Neural-network predictions for possibly hypothetical materials

Calculations on Al4AuZn in No. 123 with ML-r2SCAN yield a R(650 nm) of 38 %.
With ML-r2SCAN, we obtain for MgGa8P4Pd3Rh2 in No. 123 a R(650 nm) of 49 %.
With ML-r2SCAN, we obtain for Mn4ZnAuC2 in No. 187 a R(650 nm) of 56 %.
With ML-r2SCAN+rVV10, we obtain for As6SbTe3Se2 in No. 12 a R(650 nm) of 67 %.
Calculations on Ca2Rh3GeSi4 in No. 115 with ML-r2SCAN yield a R(650 nm) of 63 %.
Calculations on MgZrRh2 in No. 225 with ML-r2SCAN yield a R(650 nm) of 54 %.
Calculations on Mg2Ta2Ag in No. 127 with ML-r2SCAN yield a R(650 nm) of 59 %.
With ML-r2SCAN+rVV10, we obtain for La3Sc5Se8 in No. 166 a R(650 nm) of 54 %.
Calculations on Sr3Rh7B2 in No. 166 with ML-r2SCAN yield a R(650 nm) of 65 %.
With ML-r2SCAN, we obtain for Y2Au2GeSi in No. 156 a R(650 nm) of 60 %.
Calculations on Ir2PdSe4S2 in No. 12 with ML-r2SCAN+rVV10 yield a R(650 nm) of 44 %.
With ML-r2SCAN+rVV10, we obtain for KCoGa5 in No. 63 a R(650 nm) of 59 %.
Calculations on Tb8Zr7ScGe7Bi in No. 12 with ML-r2SCAN yield a R(650 nm) of 48 %.
With ML-r2SCAN+rVV10, we obtain for Cu2AlSnSe4 in No. 121 a R(650 nm) of 25 %.
With ML-r2SCAN, we obtain for Ag3Pt in No. 123 a R(650 nm) of 68 %.
Calculations on Ba3Ga4Sb4 in No. 12 with ML-r2SCAN yield a R(650 nm) of 45 %.
Calculations on In2CrF4 in No. 139 with ML-r2SCAN+U yield a R(650 nm) of 11 %.
With ML-r2SCAN, we obtain for Ba9Er3AlZn6Au in No. 156 a R(650 nm) of 56 %.
With ML-r2SCAN, we obtain for BaSrBiMgO6 in No. 216 a R(650 nm) of 5 %.
Calculations on La3SiC in No. 127 with ML-r2SCAN+rVV10 yield a R(650 nm) of 47 %.
Calculations on Ca2Hf4Ge3Sb in P-4m2 with ML-r2SCAN yield a R(650 nm) of 46 %.
Calculations on CaCoZnGe in P4/nmm with ML-r2SCAN yield a R(650 nm) of 60 %.
With ML-r2SCAN, we obtain for CaGeSb in No. 70 a R(650 nm) of 52 %.
With ML-r2SCAN, we obtain for Ca3Zn8Ga in No. 160 a R(650 nm) of 77 %.